crystal & symmetry & functional & vibrational free energy (200 K) [meV/atom] \\
\hline
ZnCl2 & Pnna & ML-r2SCAN+rVV10 & 2.6 \\